Calculated results with some random noise added

Calculations on interstitial Cr (Cr_i) diffusion in hexagonal boron nitride (net charge 0) with approximate DFT-HSE06 (remark: At the highest saddle the closed shell isn't the lowest electronic state; If the spin changes on the way, to 4 unpaired electrons, the barrier in r2SCAN could be as low as 0.35 eV; If the spin changes on the way, to 4 unpaired electrons, the barrier in HSE06 could be as low as 0.19 eV; If the spin changes on the way, to 2 unpaired electrons, the barrier in r2SCAN in the smaller cell could be as low as 1.31 eV) yield a migration energy in the (0 0 1) plane of 2.58 eV. Calculations on interstitial Cu (Cu_i) diffusion in wurtzite beryllia (net charge 0, unpaired electrons: 1) with approximate DFT-HSE06 yield a migration energy in the (0 0 1) plane of 0.75 eV. Calculations on interstitial F (F_i) diffusion in corundum aluminum oxide (singly positive) with approximate DFT-r2SCAN (remark: At the highest saddle the closed shell isn't the lowest electronic state) yield a migration energy in the (0 0 1) plane of 2.26 eV. With approximate DFT-r2SCAN, we obtain for diffusion of the Ti_Hf-V_Hf complex in polar orthorhombic hafnia (net charge -4) a migration barrier along [0 0 1] of 2.22 eV. Calculations on Sb migration by the vacancy mechanism in SiC [F-43m] (3C, on Si's site, paired with a vacancy of Si, charge 0, unpaired electrons: 1) with approximate DFT-r2SCAN yield a migration barrier for 3D diffusion of 4.8 eV. Calculations on interstitial S (S_i) diffusion in rutile germania (doubly positive) with approximate DFT-HSE06 yield a migration barrier along [1 1 0] of 2.21 eV.